Estimated by a model fitted to DFT

LuMg(100) (Pm-3m) deposited on LiI(110) (Fm-3m) | ML-estimated r2SCAN+rVV10 (remark: this method failed a lab check: work of separation) | work of separation 0.7 J/m²
Ti(10-11) (P6$_3$/mmc) deposited on Y$_3$Ge$_5$(001) (Fdd2) | ML-estimated r2SCAN+rVV10 | work of separation 3.44 J/m²
BiVO$_4$(11-1) (C2/c) deposited on RuSb$_2$(010) (Pnnm) | ML-estimated r2SCAN+rVV10 | work of separation 0.44 J/m²
FeRh(110) (Pm-3m) deposited on Er$_2$O$_2$Se(0001) (P-3m1) | ML-estimated r2SCAN+rVV10 (remark: this method failed a lab check: work of separation) | work of separation 1.78 J/m²
TaTe$_4$(100) (P4/mcc) deposited on LaMg(111) (Pm-3m) | ML-estimated r2SCAN+rVV10 | work of separation 3.03 J/m²
NbSi$_2$(10-11) (P6$_2$22) deposited on PdHg(101) (P4/mmm) | ML-estimated r2SCAN+rVV10 | work of separation 2.58 J/m²
Pnma NiGe(101) on R-3m Th3N4(0001) | ML-estimated r2SCAN+rVV10 (remark: this method failed a lab check: work of separation) | work of separation 1.77 J/m²
Cd(0001) on SnO2(101) (rutile structure) | ML-estimated r2SCAN+rVV10 (remark: this method failed a lab check: a work of adhesion's change between two substrates) | work of separation 1.15 J/m²
MgBe$_2$N$_2$(0001) (P-3m1) deposited on AlAs(111)A (F-43m) | ML-estimated r2SCAN+rVV10 | work of separation 0.85 J/m²
TaAs(001) (I4$_1$md) deposited on Ta(110) (Im-3m) | ML-estimated r2SCAN+rVV10 | work of separation 5.19 J/m²
FeAl$_6$(001) (Cmcm) deposited on SrPd$_5$(10-10) (P6/mmm) | ML-estimated r2SCAN+rVV10 | work of separation 4.42 J/m²
ZnGeN$_2$(010) (Pna2$_1$) deposited on InGaN$_2$(010) (Pmc2$_1$) [wurtzite (10-10)] | ML-estimated r2SCAN+rVV10 | work of separation 2.11 J/m²
P63/mmc Ti3Al(10-10) on Ibam SiSe2(110) | ML-estimated r2SCAN+rVV10 (remark: this method failed a lab check: work of separation) | work of separation 1.91 J/m²
W(110) (Pm-3n) deposited on GaF$_3$(10-14) (R-3c) | ML-estimated r2SCAN+rVV10 (remark: this method failed a lab check: work of separation) | work of separation 2.08 J/m²
LiGa(110) (Fd-3m) deposited on PdP$_2$O$_6$(010) (Pmna) | ML-estimated r2SCAN+rVV10 (remark: this method failed a lab check: work of separation) | work of separation 1.43 J/m²
Sb$_2$Te$_3$(0001) (R-3m) deposited on PbF$_2$(111) (Fm-3m) | ML-estimated r2SCAN+rVV10 | work of separation 0.35 J/m²